{"formula": "Be4AlAsSe4", "sg": "P2_12_12_1", "xc": "ML-r2SCAN", "hole mass parallel to the c-axis [mₑ]": 1.1}
{"formula": "Cs3Bi2Br9", "sg": "P321", "xc": "ML-r2SCAN+rVV10", "hole mass parallel to the c-axis [mₑ]": 0.7}
{"formula": "Ba2Cu(PO4)2", "sg": "C2", "xc": "ML-r2SCAN", "hole mass parallel to the c-axis [mₑ]": 8}
{"formula": "Nb4Co5Bi5", "sg": "I-4", "xc": "ML-r2SCAN", "hole mass parallel to the c-axis [mₑ]": 2.9}
{"formula": "Na4ZnN3H3", "sg": "Imm2", "xc": "ML-r2SCAN", "hole mass parallel to the c-axis [mₑ]": 4}
{"formula": "Cu2HgSiTe4", "sg": "Pmn2_1", "xc": "ML-r2SCAN", "hole mass parallel to the c-axis [mₑ]": 0.8}
{"formula": "Cs3Cr3SnS8", "sg": "P4_2nm", "xc": "ML-r2SCAN", "hole mass parallel to the c-axis [mₑ]": 13}
{"formula": "Y3AuSnS7", "sg": "P63", "xc": "ML-r2SCAN", "hole mass parallel to the c-axis [mₑ]": 2.1}
{"formula": "Sr5Ga2Sn2Ge2P6", "sg": "Pnma", "xc": "ML-r2SCAN+rVV10", "hole mass parallel to the c-axis [mₑ]": 0.7}
{"formula": "AlHfTaO6", "sg": "P42nm", "xc": "ML-r2SCAN", "hole mass parallel to the c-axis [mₑ]": 2.3}
{"formula": "BaTl2Po2", "sg": "R-3m", "xc": "ML-r2SCAN+rVV10", "hole mass parallel to the c-axis [mₑ]": 0.3}
{"formula": "Hf2Pt2AlAg", "sg": "I-42d", "xc": "ML-r2SCAN", "hole mass parallel to the c-axis [mₑ]": 1.5}
{"formula": "ZnGe2O5", "sg": "R3m", "xc": "ML-r2SCAN", "hole mass parallel to the c-axis [mₑ]": 5}
{"formula": "HgZnSe2", "sg": "Pna21", "xc": "ML-r2SCAN+rVV10", "hole mass parallel to the c-axis [mₑ]": 1.2}
{"formula": "Nb3As3P2N2O25", "sg": "Pnma", "xc": "ML-r2SCAN", "hole mass parallel to the c-axis [mₑ]": 15}
{"formula": "RbGaTiO4", "sg": "Imm2", "xc": "ML-r2SCAN", "hole mass parallel to the c-axis [mₑ]": 9}